Properties predicted by machine learning for materials that may not exist.

[ML-r2SCAN meta-GGA] HfAl₈ZnGa₅ in I4mm: ratio of bulk to shear moduli (K/G) = 2.80
[ML-r2SCAN+rVV10] Ca₂YbInGaP₄ in P4̄2m: ratio of bulk to shear moduli (K/G) = 1.66
[ML-r2SCAN meta-GGA] La₄Ni₂Zn in R3̄m: ratio of bulk to shear moduli (K/G) = 3.51
[ML-r2SCAN+rVV10] LaTiTe3 in Imm2: ratio of bulk to shear moduli (K/G) = 1.95
[ML-r2SCAN meta-GGA] La₃Y₂Au₃ in Immm: ratio of bulk to shear moduli (K/G) = 2.72
[ML-r2SCAN meta-GGA] MgBe₂Se₃ in Cc: ratio of bulk to shear moduli (K/G) = 1.88
[ML-r2SCAN meta-GGA] CoAu₈ in I4/mmm: ratio of bulk to shear moduli (K/G) = 6.43
[ML-r2SCAN meta-GGA] SrYAgSn in F-43m: ratio of bulk to shear moduli (K/G) = 1.87
[ML-r2SCAN meta-GGA] Sr₆Ga₂N in P2₁/c: ratio of bulk to shear moduli (K/G) = 1.75
[ML-r2SCAN meta-GGA] Na5Co2Se4Cl in I4mm: ratio of bulk to shear moduli (K/G) = 2.07
[ML-r2SCAN meta-GGA] Hf₄Rh₇Si₆ in Im3̄m: ratio of bulk to shear moduli (K/G) = 1.93
[ML-r2SCAN meta-GGA] Ti₂Ni₂Cu₂InGa in P4̄m2: ratio of bulk to shear moduli (K/G) = 2.71
[ML-r2SCAN meta-GGA] CoRu2Ir3 in P4/mmm: ratio of bulk to shear moduli (K/G) = 1.56
[ML-r2SCAN meta-GGA] Zr₄InSnC₂ in P6̄m2: ratio of bulk to shear moduli (K/G) = 1.47
[ML-r2SCAN meta-GGA] PbThO3 in Pm-3m: ratio of bulk to shear moduli (K/G) = 2.64
[ML-r2SCAN meta-GGA] ScHfB4 in P6/mmm: ratio of bulk to shear moduli (K/G) = 0.969